| crystal | method | interface dipole [eV] |
|---|---|---|
| Pm3̄m TaIr₃(100) on top of I4̄2d AgInSe₂(101) | ML-r2SCAN+rVV10 | -0.02 |
| Pm3̄m HoRh(110) on top of Pnma Sb₂S₃(101) | ML-r2SCAN+rVV10 | -1.27 |
| Pnma TiSi(001) on top of Fm3̄m LiF(100) | ML-r2SCAN+rVV10 | 1.39 |
| P4₁2₁2 SiO₂(100) on top of Fm3̄m BaO(100) | ML-r2SCAN+rVV10 | 3.72 |